GaInS3 in Cmc2_1, B_In center, in the growth that favours it most
functional: ML-r²SCAN+rVV10 with HSE06 band edges
remark: further charges may be stable
defect formation energy of the +1 charge state for E_F at the valence band edge: 0.75 eV

AgAs2S6Sc in P-31c, Vac_As center, in the growth that favours it most
functional: ML-r²SCAN+rVV10 with HSE06 band edges
remark: further charges may be stable
defect formation energy of the +1 charge state for E_F at the valence band edge: 1.03 eV

OsS3Se3W2 in R3m, H_i center, in the growth that favours it most
functional: ML-r²SCAN+rVV10 with HSE06 band edges
remark: further charges may be stable
defect formation energy of the +1 charge state for E_F at the valence band edge: 1.13 eV

AgAlSeTe in I2_12_12_1, Sr_Ag center, in the growth that favours it most
functional: ML-r²SCAN+rVV10 with HSE06 band edges
remark: further charges may be stable
defect formation energy of the +1 charge state for E_F at the valence band edge: 0.47 eV

Ba2IrO6Sb in C2/m, Si_Sb center, in the growth that favours it most
functional: ML-r²SCAN with HSE06 band edges
remark: further charges may be stable
defect formation energy of the +1 charge state for E_F at the valence band edge: 2.08 eV

TaAsO5 in P-1, H on O's site, in the growth that favours it most
functional: ML-r²SCAN with HSE06 band edges
remark: further charges may be stable
defect formation energy of the +1 charge state for E_F at the valence band edge: -1.61 eV

ordered Mg0.5Cd0.5Se in Pmc2_1, Sc_Mg center, in the growth that favours it most
functional: ML-r²SCAN with HSE06 band edges
remark: further charges may be stable
defect formation energy of the +1 charge state for E_F at the valence band edge: -1.13 eV

Hf2N2Se in P6_3/mmc, P_Se center, in the growth that favours it most
functional: ML-r²SCAN with HSE06 band edges
remark: further charges may be stable
defect formation energy of the +1 charge state for E_F at the valence band edge: 0.98 eV

AsCaFSr in P4/nmm, H_i center, in the growth that favours it most
functional: ML-r²SCAN with HSE06 band edges
remark: further charges may be stable
defect formation energy of the +1 charge state for E_F at the valence band edge: 0.53 eV

Hf3O8Pb in Immm, Pb_Hf center, in the growth that favours it most
functional: ML-r²SCAN with HSE06 band edges
remark: further charges may be stable
defect formation energy of the +1 charge state for E_F at the valence band edge: 0.68 eV

AuGaSTe in Cc, Vac_S center, in the growth that favours it most
functional: ML-r²SCAN with HSE06 band edges
remark: further charges may be stable
defect formation energy of the +1 charge state for E_F at the valence band edge: 1.80 eV

BGaO3 in R-3c, B_Ga center, in the growth that favours it most
functional: ML-r²SCAN with HSE06 band edges
remark: further charges may be stable
defect formation energy of the +1 charge state for E_F at the valence band edge: 0.98 eV